Surrogate-model predictions

ML-estimated DFT (r2SCAN) predicts that migration of the titanium interstitial in polar orthorhombic HfO2 (1+ charge state) has a migration barrier of 2.71 eV.

ML-predicted hybrid DFT (HSE06) predicts that migration of the zirconium interstitial in zinc-blende ZnTe (neutral charge state) has a migration barrier of 1.42 eV.

ML-estimated DFT (r2SCAN) predicts that gallium-vacancy-assisted migration of gallium-site tantalum in zinc-blende GaSb (2- charge state) has a migration barrier of 1.87 eV.

ML-hybrid DFT (HSE06) gives migration of the titanium interstitial in rutile SnO2 (2+ charge state) a migration barrier of 1.15 eV.

ML-estimated DFT (r2SCAN) predicts that oxygen-vacancy-assisted migration of oxygen-site carbon in bixbyite Sc2O3 (neutral charge state) has a migration barrier of 2.36 eV.